Machine-learning estimates for real and hypothetical materials (not calculations)

Within ML-r²SCAN, NiPt2BiSb2 (#194) is found to have a shear modulus of 37.2 GPa.